Surrogate-model predictions

## P43212 Y2Ge2O7(001) on Cmmm CdUO4(010)
surrogate r2SCAN+rVV10 results
work of separation: 1.01 J/m²

## tetragonal Co₂B (211)/orthorhombic Ag₂BaSnSe₄ (001)
surrogate r2SCAN+rVV10 results
remark: this method failed a lab check: work of separation
work of separation: 1.63 J/m²

## rhombohedral Ni₃Se₂ (01-12)/orthorhombic SrHfO₃ (001)
surrogate r2SCAN+rVV10 results
remark: this method failed a lab check: work of separation
work of separation: 0.92 J/m²

## B2 YAg (100)/tetragonal ZnF₂ (100)
surrogate r2SCAN+rVV10 results
remark: this method failed a lab check: work of separation
work of separation: 3.09 J/m²

## Pm-3m TmTl(111) on P63mc PbI2(0001)
surrogate r2SCAN+rVV10 results
remark: this method failed a lab check: work of separation
work of separation: 1.12 J/m²

## tetragonal Ga₂AsP (112) [zincblende (110)]/cubic AlSb (110)
surrogate r2SCAN+rVV10 results
work of separation: 0.8 J/m²

## monoclinic Pt₃Si (10-1)/cubic CaS (100)
surrogate r2SCAN+rVV10 results
remark: this method failed a lab check: work of separation
work of separation: 1.36 J/m²

## CaCu5-type YCo₅ (11-21)/cubic ScNiSb (110)
surrogate r2SCAN+rVV10 results
remark: this method failed a lab check: work of separation
work of separation: 2.88 J/m²

## emplectite BiCuS₂ (001)/orthorhombic BaNb₂O₆ (001)
surrogate r2SCAN+rVV10 results
work of separation: 0.99 J/m²

## cubic LaPb₃ (110)/trigonal SiO₂ (10-11)
surrogate r2SCAN+rVV10 results
remark: this method failed a lab check: work of separation
work of separation: 2.18 J/m²

## tetragonal PbTiO₃ (100)/pyrite-type PtAs₂ (110)
surrogate r2SCAN+rVV10 results
work of separation: 0.84 J/m²

## orthorhombic CaTi₂O₄ (010)/rhombohedral Y₆WO₁₂ (01-12)
surrogate r2SCAN+rVV10 results
remark: this method failed a lab check: work of separation
work of separation: 1.91 J/m²

## Ni(111) on Al-ended Ti2AlN(0001) (211 MAX structure)
surrogate r2SCAN+rVV10 results
remark: this method has passed no lab check, and failed one on pairs that react
work of separation: 4.45 J/m²

## rhombohedral RbTmO₂ (10-11)/rhombohedral RbDyO₂ (10-11)
surrogate r2SCAN+rVV10 results
work of separation: 1.06 J/m²

## P6/mmm YCo5(11-21) on Pm-3m CoAl(100)
surrogate r2SCAN+rVV10 results
work of separation: 4.83 J/m²

## hexagonal HfB₂ (0001)/cubic Ba₃SnO (100)
surrogate r2SCAN+rVV10 results
work of separation: 2.17 J/m²

## orthorhombic Nb₃B₄ (001)/fcc Pd (111)
surrogate r2SCAN+rVV10 results
work of separation: 5.05 J/m²

## P63/mmc Ru(0001) on P6/mmm BaAg5(0001)
surrogate r2SCAN+rVV10 results
work of separation: 2.71 J/m²

## hexagonal MoTe₂ (0001)/rhombohedral TlBiS₂ (10-11)
surrogate r2SCAN+rVV10 results
work of separation: 0.28 J/m²

## Fd-3m LaNi2(111) on Fm-3m NdTe(100)
surrogate r2SCAN+rVV10 results
work of separation: 1.44 J/m²

## perovskite GdScO₃ (100)/cubic CdTe (110)
surrogate r2SCAN+rVV10 results
work of separation: 0.45 J/m²

## C (001) (diamond structure)/Cu (111) interface
surrogate r2SCAN+rVV10 results
remark: this method failed its lab check
work of separation: 2.69 J/m²

## L12 VRh₃ (110)/cubic BaNbO₃ (100)
surrogate r2SCAN+rVV10 results
work of separation: 2.63 J/m²

## hexagonal NbB₂ (10-11)/antiperovskite Ti₃InN (100)
surrogate r2SCAN+rVV10 results
work of separation: 3.69 J/m²